Estimated by a model fitted to DFT

{"compound": "GaAs", "space_group": "F-43m", "system": "Br migration by the vacancy mechanism, zinc-blende, on As's site, paired with a vacancy of As, charge -1", "method": "ML-DFT-HSE06", "migration barrier [eV]": 2.71}
{"compound": "diamond-cubic Ge", "space_group": "Fd-3m", "system": "Zn on Ge's site next to Zn on Ge's site", "method": "surrogate DFT-HSE06", "binding energy of the complex (neutral pair from neutral constituents, isolated defects minus complex) [eV]": -0.11}
{"compound": "monoclinic ZrHfO4", "space_group": "Pc, monoclinic", "system": "B atom occupying a Hf lattice site adjacent to a La atom occupying a Zr lattice site, modeled as an ordered alloy", "method": "estimated DFT-HSE06", "remark": "shallow levels aren't counted", "trap level Et − Ev (0/+) [eV]": 0.71}
{"compound": "α-quartz SiO2", "space_group": "P3221", "system": "interstitial Na next to interstitial vanadium (V, which isn't a vacancy)", "method": "ML-DFT-HSE06", "binding energy of the complex (EF at the VBM, isolated defects minus complex) [eV]": -1.48}